Estimated by a model fitted to DFT

| compound | functional | remark | work of separation W_sep [J/m^2] |
|---|---|---|---|
| P6/mmm ThNi2(0001) on Im-3m W(110) | ML-estimated r²SCAN+rVV10 | - | 4.92 |
| Cu2CdGeSe4(103) [I-42m] with a Ti3AlN(110) [Pm-3m] overlayer | ML-estimated r²SCAN+rVV10 | this method failed a lab check: work of separation | 3.43 |
| BaNb2O6(001) [C2221] with a SrTa2O6(101) [Pnma] overlayer | ML-estimated r²SCAN+rVV10 | - | 1.54 |
| Ga2Te5(101) [I4/m] with a ScPt(111) [Pm-3m] overlayer | ML-estimated r²SCAN+rVV10 | this method failed a lab check: work of separation | 2.06 |
| GaP(110) [F-43m] with a Hf5Si3(10-10) [P63/mcm] overlayer | ML-estimated r²SCAN+rVV10 | this method failed a lab check: work of separation | 2.71 |
| MnP-structured PdSi(111) with a Sb(0001) overlayer | ML-estimated r²SCAN+rVV10 | this method has passed no lab check, and failed one on pairs that react | 0.99 |
| Al(111) [Fm-3m] with a ScAl3(110) [Pm-3m] overlayer | ML-estimated r²SCAN+rVV10 | - | 1.98 |
| KF(100) [Fm-3m] with a Ca3WO6(010) [P21/c] overlayer | ML-estimated r²SCAN+rVV10 | - | 0.58 |